| Crystal | Space group | Method | Remark | Result |
|---|---|---|---|---|
| amorphous Y/La-doped HfO2 (14 cation % Y and 9 cation % La) | - | ML-r2SCAN+rVV10 | a learned potential made the glass | formation energy -3.77 eV per atom |
| AgTaO3 | C2/m, monoclinic | ML-r²SCAN | without LO-TO splitting | top zone-centre optical mode 896 cm⁻¹ |
| SrPt2InO6 | Cmmm | ML-r²SCAN | - | estimated band-gap energy 0.00 eV |
| InTeI | P21/c, monoclinic | ML-HSE | - | estimated band-gap energy 2.39 eV |